# Neural-network predictions

Calculations on Zn0.25Cd0.75Se/InAs on InP(001) with ML-HSE06+SOC (remark: this method failed a lab check) yield a conduction band discontinuity ΔEc (positive if higher in InAs) of -0.29 eV.
Calculations on MgZnBr4 (space group P2/m) with ML-r2SCAN yield a shear modulus of 8.8 GPa.
With ML-r2SCAN, we obtain for the interchange of one Pr atom and one Y atom in rhombohedral O₆Pr₃Y (space group R3̄, rhombohedral) (charge: 0) a total energy change on exchanging the positions of two nearby atoms of 0.23 eV.
Calculations on orthorhombic ordered NaMg₀.₅Zn₀.₅Sb (space group Ibam, orthorhombic) with ML-HSE06 yield a predicted band gap Eg of 0.94 eV.